Estimated by a model fitted to DFT

I4/mmm In(110) on Fm-3m Pd(100) | ML-estimated r2SCAN+rVV10 | ideal work of separation 3.51 J/m²
tantalum ditelluride (20-1) [C2/m] on an yttrium dihydride (111) [Fm-3m] substrate | ML-estimated r2SCAN+rVV10 | ideal work of separation 1.35 J/m²
Nb3B2(100) [P4/mbm] on a ruthenium dioxide (110) [P42/mnm] substrate | ML-estimated r2SCAN+rVV10 | ideal work of separation 4.9 J/m²
CaAgP(10-10) [P-62m] on a KDyS2(0001) [R-3m] substrate | ML-estimated r2SCAN+rVV10 | ideal work of separation 1.14 J/m²
P21/m ZrS3(001) on P2/c MgWO4(110) | ML-estimated r2SCAN+rVV10 | ideal work of separation 0.33 J/m²
thorium monoselenide (100) [Fm-3m] on a Mo3B2(201) [P4/mbm] substrate | ML-estimated r2SCAN+rVV10 | ideal work of separation 2.44 J/m²
Zr5Si3(10-10) [P63/mcm] on a cadmium telluride (110) [F-43m] substrate | ML-estimated r2SCAN+rVV10 (remark: this method failed a lab check: work of separation) | ideal work of separation 1.86 J/m²
Cmcm BaPd(010) on Pnma CaSc2O4(001) | ML-estimated r2SCAN+rVV10 (remark: this method failed a lab check: work of separation) | ideal work of separation 0.95 J/m²